Neither calculated nor measured, every value below is a machine-learned model's estimate of what the named method would find. Some random noise has been added.

Method: surrogate r²SCAN; property: relaxed work of separation (impurity left on the energetically preferred surface); structure: a film of Pb (001) on caesium chloride-structured RuSi (110) with boron at an areal density of 11.1 nm^-2 at the interface (remark: not checked against measurements); value: 0.9 J/m^2.
Using surrogate r²SCAN+rVV10, we find that the relaxed interfacial work of separation for a film of Mo (110) on Co2Si-structured Ni2Si (100) with an amount of chlorine equivalent to 2/3 ML at the interface (remark: this method has passed no lab check, and failed one on pairs that react) is 0.8 J/m^2.
Modelling the Al (111)-on-molybdenum disilicide-structured MoSi2 (101) interface carrying hydrogen impurities at 1.2e15 cm⁻² (remark: this method has passed no lab check, and failed one on pairs that react) with surrogate r²SCAN+rVV10, one finds that the film-substrate work of separation (including relaxation, with the impurity remaining on the surface where it is more stable) is 1.1 J/m^2.
What does surrogate r²SCAN+rVV10 give for the relaxed separation work (lower of the values for leaving the impurity on the film or on the substrate) of Sb (0001) on calcium hexaboride-structured YB6 (111) with 8.7 atoms/nm² of titanium between them (remark: this method has passed no lab check, and failed one on pairs that react)? 2.0 J/m^2.
At the surrogate r²SCAN level, the relaxed separation work for a film of RuAl (110) on α-MoB-structured MoB (112) with carbon at 1/2 monolayer coverage at the interface (remark: not checked against measurements) is 3.8 J/m^2.
What does surrogate r²SCAN+rVV10 give for the relaxed interfacial work of separation of the interface between Rh (111) and HfO2 (001) (tetragonal zirconia type) containing a sheet density of 7.9e14 boron atoms per cm² (remark: this method failed a lab check: a work of adhesion's change between two substrates)? 2.28 J/m^2.
The relaxed separation work (lower of the values for leaving the impurity on the film or on the substrate) that surrogate r²SCAN+rVV10 assigns to Sn (100) deposited over 8.7e14 nitrogen atoms per square centimetre on Mo-terminated CuAl2-structured Mo2B (001) (remark: this method has passed no lab check, and failed one on pairs that react) is about 0.95 J/m^2.
Surrogate r²SCAN puts the relaxed work of separation (impurity left on the energetically preferred surface) for an interface holding sulfur impurities at 4.2e14 cm⁻² between Ag (111) and CrB-structured TaB (101) (remark: not checked against measurements) at 0.5 J/m^2.
For Ag (001)/rhombohedral MoB2-structured MoB2 (10-14) with aluminum at a coverage of 3/4 ML between film and substrate (remark: this method has passed no lab check, and failed one on pairs that react), surrogate r²SCAN+rVV10 gives the work of separation (relaxed, with the impurity staying on whichever surface gives the lower energy) as 2.58 J/m^2.
With surrogate r²SCAN+rVV10, the relaxed adhesion energy (work per area to split the interface, minimized over which surface keeps the impurity) for Sn (100) in contact with TaN (10-10) (tungsten carbide type) across an interface containing carbon at an areal density of 13.2 nm^-2 (remark: this method has passed no lab check, and failed one on pairs that react) is 0.82 J/m^2.
We report the surrogate r²SCAN interfacial work of separation for the Pd (111)/orthorhombic perovskite-structured SrSnO3 (001) stack with a sheet density of 1.2e15 boron atoms per cm² between the layers (remark: not checked against measurements) as 1.9 J/m^2.
With the surrogate r²SCAN functional, the interfacial work of separation (both surfaces relaxed, impurity retained by the one that binds it more strongly) for a layer of Cu (111) on a substrate of rutile-structured RuO2 (100) with 0.45 ML of chlorine sandwiched between them (remark: not checked against measurements) works out to about 0.1 J/m^2.
The relaxed work of separation for an overlayer of Pd (111) on tungsten carbide-structured MoC (10-10) with 13.4 atoms of sulfur per square nanometre at the buried interface (remark: not checked against measurements), according to surrogate r²SCAN, is 1.24 J/m^2.
The surrogate r²SCAN+rVV10 value of the relaxed separation work (lower of the values for leaving the impurity on the film or on the substrate) for TiN (001) on fluorite-structured NiSi2 (110) with a sheet density of 6.1e14 nitrogen atoms per cm² between them (remark: this method has passed no lab check, and failed one on pairs that react) is 1.8 J/m^2.
Next is a layer of Cu (001) on a substrate of HfO2 (110) (polar orthorhombic hafnia type) with 0.17 ML of chlorine sandwiched between them (remark: this method failed a lab check: a work of adhesion's change between two substrates), where surrogate r²SCAN+rVV10 puts the impurity-modified work of separation at about 0.56 J/m^2.
Modelling Mg (0001) bonded to V-terminated A15-structured V3Si (001) with 2.8 atoms of boron per square nanometre in between (remark: this method has passed no lab check, and failed one on pairs that react) with surrogate r²SCAN+rVV10, one finds that the work of separation after relaxation is 2.33 J/m^2.
